Machine-learning estimates, not calculations

Q: What does ML-estimated r²SCAN+rVV10 give for P-6m2 TaN(10-10) on Pm-3m TbMg(100)?
A: The work of separation W_sep is 2.99 J/m².

Q: What does ML-estimated r²SCAN+rVV10 give for the Bi(0001)–corundum-type In2O3(11−20) interface (remark: this method failed a lab check: a work of adhesion's change between two substrates)?
A: The work of separation W_sep is 0.52 J/m².

Task: estimate the ML-estimated r²SCAN+rVV10 result for the Mg(0001)–corundum-type In2O3(0001) interface (remark: this method failed a lab check: a work of adhesion's change between two substrates).
Answer: work of separation W_sep 2.1 J/m²

Task: estimate the ML-estimated r²SCAN+rVV10 result for P4/mmm NbRu(101) on I4/mcm Hf2Ge(112).
Answer: work of separation W_sep 3.8 J/m²

Q: What does ML-estimated r²SCAN+rVV10 give for a film of hexagonal WC(10-10) on hexagonal NbSe2(0001)?
A: The work of separation W_sep is 0.71 J/m².

Q: What does ML-estimated r²SCAN+rVV10 give for I4/mmm Hf3Te2(001) on Fm-3m Cu(110)?
A: The work of separation W_sep is 1.08 J/m².

Q: What does ML-estimated r²SCAN+rVV10 give for a film of monoclinic NbAs2(20-1) on cubic V3Sn(110)?
A: The work of separation W_sep is 3.94 J/m².

Task: estimate the ML-estimated r²SCAN+rVV10 result for Fm-3m TaN(100) on Cmce Ga(100).
Answer: work of separation W_sep 1.64 J/m²

Q: What does ML-estimated r²SCAN+rVV10 give for a film of cubic RbBr(110) on rhombohedral KErTe2(10-14)?
A: The work of separation W_sep is 0.32 J/m².

Task: estimate the ML-estimated r²SCAN+rVV10 result for a film of monoclinic HfTe3(001) on orthorhombic ThSe2(001) (remark: this method failed a lab check: work of separation).
Answer: work of separation W_sep 0.58 J/m²

Q: What does ML-estimated r²SCAN+rVV10 give for a film of C15 MgCu2(100) on cubic GeTe(100) (remark: this method failed a lab check: work of separation)?
A: The work of separation W_sep is 1.57 J/m².

Q: What does ML-estimated r²SCAN+rVV10 give for a film of tetragonal CuAl2(110) on hexagonal YCu5(10-10)?
A: The work of separation W_sep is 2.82 J/m².

Task: estimate the ML-estimated r²SCAN+rVV10 result for a film of B2 VTc(110) on trigonal HfS2(0001) (remark: this method failed a lab check: work of separation).
Answer: work of separation W_sep 1.77 J/m²

Q: What does ML-estimated r²SCAN+rVV10 give for the Nb(110)–Nb2C(01−12) interface (remark: this method has passed no lab check, and failed one on pairs that react)?
A: The work of separation W_sep is 3.69 J/m².

Q: What does ML-estimated r²SCAN+rVV10 give for a film of tetragonal Nb4O5(100) on orthorhombic Sc2Se3(001) (remark: this method failed a lab check: work of separation)?
A: The work of separation W_sep is 1.68 J/m².

Q: What does ML-estimated r²SCAN+rVV10 give for a film of fcc Cu(111) on cubic ScNiBi(110) (remark: this method failed a lab check: work of separation)?
A: The work of separation W_sep is 2.33 J/m².

Task: estimate the ML-estimated r²SCAN+rVV10 result for a film of antifluorite Ir2P(111) on orthorhombic LaYO3(110) (remark: this method failed a lab check: work of separation).
Answer: work of separation W_sep 1.27 J/m²

Q: What does ML-estimated r²SCAN+rVV10 give for a film of TaN(11-20) [P-6m2] on ferroelectric orthorhombic ZrO2(210) (remark: this method failed a lab check: work of separation)?
A: The work of separation W_sep is 2.33 J/m².

Task: estimate the ML-estimated r²SCAN+rVV10 result for a film of hexagonal Tb(10-10) on cubic Ca(110).
Answer: work of separation W_sep 1.29 J/m²

Task: estimate the ML-estimated r²SCAN+rVV10 result for a film of cubic CsPbBr3(110) on orthorhombic AlO2H(100).
Answer: work of separation W_sep 0.36 J/m²

Task: estimate the ML-estimated r²SCAN+rVV10 result for a film of cubic ScSe(100) on orthorhombic NaAlF4(010) (remark: this method failed a lab check: work of separation).
Answer: work of separation W_sep 0.18 J/m²

Q: What does ML-estimated r²SCAN+rVV10 give for a film of β-Ta2N(10-10) on orthorhombic GeAsSe(001) (remark: this method failed a lab check: work of separation)?
A: The work of separation W_sep is 2.41 J/m².

Q: What does ML-estimated r²SCAN+rVV10 give for a film of orthorhombic FeAl3Si2(100) on tetragonal TaP(101)?
A: The work of separation W_sep is 2.7 J/m².

Q: What does ML-estimated r²SCAN+rVV10 give for a film of orthorhombic Fe3C(010) on hcp Er(0001)?
A: The work of separation W_sep is 3.24 J/m².

Q: What does ML-estimated r²SCAN+rVV10 give for P6322 Ni3N(0001) on I-42m Cu2CdSnS4(001) (remark: this method failed a lab check: work of separation)?
A: The work of separation W_sep is 2.07 J/m².

Task: estimate the ML-estimated r²SCAN+rVV10 result for a film of tetragonal Mo5Si3(110) on SiO2(001) [P41212] (remark: this method failed a lab check: work of separation).
Answer: work of separation W_sep 2.23 J/m²

Q: What does ML-estimated r²SCAN+rVV10 give for a film of cubic KZnF3(110) on cubic Rb2Se(110)?
A: The work of separation W_sep is 0.75 J/m².

Task: estimate the ML-estimated r²SCAN+rVV10 result for P6/mmm AlB2(10-11) on Fm-3m Au(111).
Answer: work of separation W_sep 2.16 J/m²

Q: What does ML-estimated r²SCAN+rVV10 give for a film of hexagonal ZnS(0001)A [4H polytype] on cubic Si(111)?
A: The work of separation W_sep is 1.62 J/m².

Task: estimate the ML-estimated r²SCAN+rVV10 result for a film of kagome CoSn(10-10) on cubic ThN(100).
Answer: work of separation W_sep 2.26 J/m²

Task: estimate the ML-estimated r²SCAN+rVV10 result for a film of hexagonal V2AlC(0001) on tetragonal MnIr(110).
Answer: work of separation W_sep 5.32 J/m²

Q: What does ML-estimated r²SCAN+rVV10 give for I41md NbAs(103) on Fm-3m KBr(100) (remark: this method failed a lab check: work of separation)?
A: The work of separation W_sep is 0.36 J/m².